Estimated by a model fitted to DFT

With surrogate r2SCAN+rVV10, we obtain for Pm-3m TbHg (111)/P6_3/mmc TiSe (10-10) an ideal work of separation of 1.75 J/m2.
Calculations on I4/mcm Mo5Ge3(101) on Pnma YScO3(110) with surrogate r2SCAN+rVV10 (remark: this method failed a lab check: work of separation) yield an ideal work of separation of 1.75 J/m2.